Estimates, from a fitted model

Columns: ML-estimated Young's modulus [GPa]; ML-estimated Debye temperature Θ_D [K]
Co3.18Pd1.82Zn8: 145 330
Zr₀.₉₂Y₀.₀₈O₁.₉₂₆: 217 550
V2Ni: 194 440
Yb₂AlC: 94 260
Ca(HS)2: 29.2 280
W₅SiN₂: 378 370
GdB₂Rh₂C: 185 380
V₀.₄₅Al₀.₅₅: 199 560
Ta₃Ge₇H₇N₃: 68 280
Fe₁.₉₈V₁.₀₂Ge: 247 470
Yb1.86Ni21Zr0.9B5.1 (Fm-3m): 233 420
Hf3GeC2: 304 440
Fe₃O: 127 330
N₂TeZr₂: 171 390
BaNi₁.₈₉Co₀.₁₁As₂: 77 240
Al0.47S0.53: 67 360
Sc₄N: 126 450
Sc3Ge: 116 380
Ba₀.₄₂Ni₄Sb₆.₁Sn₅.₉: 116 270
Hf₀.₄₃₁₂Ti₀.₀₀₈₈Ta₀.₄₈V₀.₀₈C: 483 560
Yb₃VO₇: 173 400
GdAl₁.₁Si₀.₉: 141 380
HoB2N2: 266 560
K₂Pd₀.₇Pt₀.₃C₂: 40.8 230
VSnPd₂ (Fm3̄m): 99 200
Ti₀.₅₅W₀.₄₅C: 519 700
Nb₄.₇Ni₈.₃: 216 390
Hf₂.₁Ni₂Sn₀.₉: 200 320
Ge₀.₁Ni₀.₉: 211 420
KNb2AlO7: 137 450
ErAl₅Ir: 184 420
Yb₃NbO₇: 197 420